Estimates, from a fitted model

Columns: ML-estimated thermal conductivity λ [W/(m K)]; ML-estimated formation enthalpy [eV/atom]; ML-estimated isotropic shear modulus [gigapascals]
ZnSnSbAs, 2.63 -0.17 26.7
Li3VS4, 3.16 -1.20 9.7
Ca0.02Gd2.98Fe5O12, 4.57 -2.55 71
AgTe2Yb (P212121), 0.75 -0.97 18.8
Ca0.552Eu0.368As, 1.75 -1.25 28.4
YPPd (F-43m), 2.98 -1.36 53
ZrSe, 6.3 -1.45 66
HfAsIr, 5.1 -1.02 81
LiAuO2, 6.0 -0.99 41.9
Zr3Sb2Au, 10.4 -0.79 52
SbPSe4, 1.18 -0.17 11.3
Zn3Sb3Y, 2.26 -0.45 27.7
Ti4SbS8, 1.52 -1.33 30.4
MgP (Pbca), 3.60 -0.67 37.3
Ca2MnZn6N6, 3.72 -0.53 72
Na6Sn5O11, 4.73 -1.91 48.9
GdCuMoO, 10.1 -1.25 54
Sm2Hf2O7, 1.96 -3.84 94
Ga0.29In0.71P, 15.8 -0.40 38.4
Yb3Ga5O12, 5.9 -2.86 84
HoMg2Si2As5, 2.77 -0.62 31.3
EuHO, 3.27 -2.14 34.8
Eu4Al23Ni6, 22.6 -0.48 59
iridium triiodide (IrI3), 2.01 -0.22 13.0
CsGa2Au2.5As0.5, 9.6 -0.35 17.6
BeAl1.93Cr0.07O4, 21.3 -3.38 151
Fe2Si2O7, 7.5 -2.46 65
Ho5Si2Sb1.5P0.5 (Cmce), 1.76 -1.06 44.0
NaBi5Se8 (C2/m), 0.68 -0.42 17.9